{"formula": "Al3GaO6", "sg": "Pna2_1", "case": "silver interstitial defect", "xc": "ML-r2SCAN, against HSE06's band edges", "ionization energy of the deepest defect level, measured from the nearer band edge [eV]": 1.49}
{"formula": "TiGaSbO6", "sg": "P-42_1m", "case": "antimony-on-gallium antisite", "xc": "ML-r2SCAN, against HSE06's band edges", "ionization energy of the deepest defect level, measured from the nearer band edge [eV]": 0.85}
{"formula": "SrO", "sg": "I-43d", "case": "nitrogen atom occupying an oxygen lattice site", "xc": "ML-r2SCAN, against HSE06's band edges", "ionization energy of the deepest defect level, measured from the nearer band edge [eV]": 1.77}
{"formula": "K6HgSe4", "sg": "P63mc", "case": "Bi on Se's site", "xc": "ML-r2SCAN+rVV10, against HSE06's band edges", "ionization energy of the deepest defect level, measured from the nearer band edge [eV]": 0.96}
{"formula": "Sn3MgCa2Se6", "sg": "P-3m1", "case": "hydrogen interstitial defect", "xc": "ML-r2SCAN, against HSE06's band edges", "ionization energy of the deepest defect level, measured from the nearer band edge [eV]": 0.250}
{"formula": "SnBa2O4", "sg": "I4/mmm", "case": "potassium atom occupying a barium lattice site", "xc": "ML-r2SCAN, against HSE06's band edges", "ionization energy of the deepest defect level, measured from the nearer band edge [eV]": 0.83}
{"formula": "GaMg2LiSe4", "sg": "I-42m", "case": "cobalt atom occupying a gallium lattice site", "xc": "ML-r2SCAN+rVV10, against HSE06's band edges", "ionization energy of the deepest defect level, measured from the nearer band edge [eV]": 1.30}
{"formula": "Cr2Sr3O9", "sg": "P6_3/mmc", "case": "sodium atom occupying a strontium lattice site", "xc": "ML-r2SCAN, against HSE06's band edges", "ionization energy of the deepest defect level, measured from the nearer band edge [eV]": 0.72}